Machine-learning estimates, not calculations

ML-predicted r2SCAN+rVV10 run on nickel subsulfide (10-11) (R32) on InGaAs2(100) (P-4m2) [zincblende (110)] (remark: this method failed a lab check: work of separation) finished: work per unit area to separate the interface into two free surfaces = 0.9 J m⁻²
ML-predicted r2SCAN+rVV10 run on P4/nmm PaAs2(001) on Pnma SnS(100) (remark: this method failed a lab check: work of separation) finished: work per unit area to separate the interface into two free surfaces = 0.5 J m⁻²
ML-predicted r2SCAN+rVV10 run on cobalt aluminide (110) (Pm-3m) on tin dioxide (100) (P4_2/mnm) (remark: this method failed a lab check: work of separation) finished: work per unit area to separate the interface into two free surfaces = 2.5 J m⁻²
ML-predicted r2SCAN+rVV10 run on P6/mmm HfB2(10-11) on P-6m2 MoP(10-10) finished: work per unit area to separate the interface into two free surfaces = 3.2 J m⁻²
ML-predicted r2SCAN+rVV10 run on Al(111) on MgGa2O4(001) (spinel structure) (remark: this method failed a lab check: a work of adhesion's change between two substrates) finished: reversible work per unit area to separate the interface into two free surfaces = 0.7 J m⁻²
ML-predicted r2SCAN+rVV10 run on Im-3m Mo(111) on F-43m AlP(111)B (remark: this method failed a lab check: work of separation) finished: work per unit area to separate the interface into two free surfaces = 3.4 J m⁻²
ML-predicted r2SCAN+rVV10 run on trivanadium silicide (110) (Pm-3n) on cesium hydride (100) (Fm-3m) (remark: this method failed a lab check: work of separation) finished: work per unit area to separate the interface into two free surfaces = 1 J m⁻²
ML-predicted r2SCAN+rVV10 run on Fm-3m Rh2P(111) on P42/mnm IrO2(101) finished: work per unit area to separate the interface into two free surfaces = 2.2 J m⁻²
ML-predicted r2SCAN+rVV10 run on P63/mmc Be(0001) on Immm K2PtS2(011) (remark: this method failed a lab check: work of separation) finished: work per unit area to separate the interface into two free surfaces = 0.5 J m⁻²
ML-predicted r2SCAN+rVV10 run on yttrium diboride (10-10) (P6/mmm) on aluminum carbide (0001) (R-3m) (remark: this method failed a lab check: work of separation) finished: work per unit area to separate the interface into two free surfaces = 3.7 J m⁻²
ML-predicted r2SCAN+rVV10 run on tantalum nitride (10-10) (P-6m2) on TaRuSb(100) (F-43m) (remark: this method failed a lab check: work of separation) finished: work per unit area to separate the interface into two free surfaces = 1.7 J m⁻²
ML-predicted r2SCAN+rVV10 run on CaAg(010) (Cmcm) on platinum(111) (Fm-3m) finished: work per unit area to separate the interface into two free surfaces = 3.1 J m⁻²